Estimates from a network trained on simulations for materials that may not exist (not simulated directly).

When Mo deposited on F-terminated diamond(111) is calculated with ML-r²SCAN, the interface energy is -2.53 J/m². When the (01-18) facet of NaHf2TaB2S2 (R-3m, no. 166) is calculated with ML-r²SCAN, the work function is 3.69 eV. We ran ML-r2SCAN+rVV10 on the (0001) surface of YSbSi2Te6 (P312) and found that its ionization energy is 5.55 eV. When the point defect V_Cs in CsSbH2Cl8 (P-1, no. 2) is calculated with ML-r2SCAN+rVV10 with HSE06 band edges (remark: further charges may be stable), the transition level above valence band (0/-1) is 1.52 eV. When Ti12Ir3Sb (Fm-3, no. 202) is calculated with ML-r²SCAN, the formation energy is -0.57 eV/atom. When GeClF (Pna2_1, no. 33) is calculated with ML-r²SCAN, the static dielectric constant is 16.6. We ran ML-r²SCAN on the amorphous ZrO2/LuW interface (remark: a learned potential made the glass; this method failed a lab check) and found that its effective work function is 3.57 eV. We ran ML-r²SCAN on the (001) facet of NbIr5Hg2 (I4/mmm, no. 139) and found that its surface energy is 0.43 J/m2. When tetragonal Ag2HgI4 is calculated with ML-r2SCAN+rVV10, the mean electron effective mass is 0.259 m_e. We ran ML-r2SCAN+rVV10 on amorphous Sn72In19Cu9 oxide (remark: a learned potential made the glass) and found that its formation energy is -1.73 eV/atom. When P-3m1 Ag2F(01-11) on R-3m Bi2Te2S(0001) is calculated with ML-r2SCAN+rVV10 (remark: this method failed a lab check), the work of separation is 0.59 J/m². When Sr2MnAlSe5 (P1, no. 1) is calculated with ML-r²SCAN, the mean electron effective mass is 1.68 m_e. We ran ML-r2SCAN+U and HSE06 on Na2Co3SeO4F9 (P21) and found that its electronic permittivity is 2.61. When the point defect Al_As in CuGa2AsS2 (I-4m2, no. 119) is calculated with ML-r2SCAN with HSE06 band edges (remark: further charges may be stable), the transition level above valence band (0/-1) is 0.36 eV. We ran ML-r²SCAN on Y2PdAu3 (Pmm2) and found that its shear modulus is 22.6 GPa. When NbO on Si(111) is calculated with ML-r2SCAN with HSE06 band edges (remark: this method failed a lab check), the electron barrier is 0.36 eV.